Output of a DFT surrogate (not simulated directly)

Ta alloyed with Mg (T = 600 K) was studied in ML-r²SCAN, where its free energy of solute segregation to grain boundaries equals -0.64 eV.

Within ML-r²SCAN, Au alloyed with Pd (T = 550 K) is found to have a free energy of solute segregation to grain boundaries of -0.06 eV.

Al alloyed with Hf (T = 600 K) was studied in ML-r²SCAN, where its free energy of solute segregation to grain boundaries equals -0.33 eV.

Ru alloyed with K (T = 400 K) was studied in ML-r²SCAN, where its free energy of solute segregation to grain boundaries equals -1.78 eV.